Estimates, from a fitted model

ML-estimated highest phonon frequency [THz]:
Eu$_3$ZnW$_4$O$_{13}$ is 23
YMnF3 is 14
AsAg(PS$_3$)$_2$ is 17
Rb3Mn2O4 is 19
Mn$_2$Ga$_2$Se$_5$ is 8.9
rhombohedral BrLi$_4$N (No. 166) is 19
YbScO3 is 20
KAs$_2$ is 8.7
K2LuSiCl9 is 15
KP$_3$H$_5$N$_7$ is 87
Rb2ZrC2 is 34
SrZr(GeO$_3$)$_3$ is 27
Cr$_6$Pb$_{10}$Si$_2$ZnBr$_2$O$_{32}$ is 32
CsClSr$_5$V$_2$O$_{10}$ is 27
Eu$_2$Os$_2$O$_7$ is 20
YAs$_{0.95}$V$_{0.05}$O$_4$ is 27
cubic Cs$_2$AgTbCl$_6$ (No. 225) is 8.7
SmP2H3O8 is 72
SrLaSe$_3$ is 6.4
HoTe4V is 7.7
BiCu2.3Mn4.7O12 is 20
Pb$_{0.4}$Ge$_{0.04}$Sn$_{0.36}$In$_{0.2}$Te is 1.7
La$_3$Mg$_2$Sb$_7$O$_{20}$ is 23
Sn$_{0.9}$Zr$_{0.1}$O$_2$ is 24
trigonal Li$_2$PdC$_2$ (No. 164) is 58
AgGe(AsSe$_3$)$_2$ is 8.9
PMoAs is 13
Al$_{14}$B$_3$N$_{17}$ is 30
K$_2$SmMnS$_2$O$_{12}$ is 36
ordered Rb$_{1.5}$Li$_{0.5}$CrO$_4$ is 29
CuPdS$_2$ is 11
S7C4 is 48